Surrogate-model predictions

| Crystal | Functional | Remark | Interface separation energy [J m⁻²] |
|---|---|---|---|
| cubic La2Hf2O7(110) on tetragonal BaSrTi2O6(100) [perovskite (110)] | ML-r²SCAN+rVV10 | - | 0.8 |
| I-42m Cu2ZnSiTe4(001) on Amm2 KNbO3(100) | ML-r²SCAN+rVV10 | - | 0.6 |
| cubic ZrIr3(100) on cubic SrPd2(100) | ML-r²SCAN+rVV10 | - | 3.5 |
| cubic Mo3Si(110) on orthorhombic Pb3O4(100) | ML-r²SCAN+rVV10 | this method failed a lab check: work of separation | 3.2 |
| P63mc ZnO(10-10) on Pca21 ZrO2(100) | ML-r²SCAN+rVV10 | - | 1.6 |
| orthorhombic Ru4Si3(001) on hexagonal BeO(10-10) | ML-r²SCAN+rVV10 | this method failed a lab check: work of separation | 1 |
| cubic PdCu3(110) on kagome CoSn(0001) | ML-r²SCAN+rVV10 | - | 3.1 |
| fcc Al(111) on orthorhombic YGe(001) | ML-r²SCAN+rVV10 | - | 1.6 |